# Output of a DFT surrogate for known or invented materials

ML-HSE run on La2Al3Co6SiRu12 [P4/mmm] finished: predicted energy band gap = 0.00 eV
ML-r²SCAN run on Al1 Mo1 S1(010) slab [No. 43] finished: r2SCAN-calculated sulfur adsorption energy ΔE_S = -1.32 eV
ML-r²SCAN run on N2 Ti3 W1(011) slab [No. 63] finished: work function φ = 3.95 eV
ML-r²SCAN with HSE06's shift run on amorphous 63.9SiO2·21.8Al2O3·14.3B2O3 (remark: a learned potential made the glass; this method failed a lab check) finished: predicted Tauc gap = 6.84 eV